Machine-learning estimates for known or invented materials.

| compound | theory | interface energy [J/m²] |
|---|---|---|
| NbRh–H-terminated diamond (111) interface | ML-r2SCAN meta-GGA | 1.11 |
| RhAs–GaSb (110) interface | ML-r2SCAN meta-GGA | 0.44 |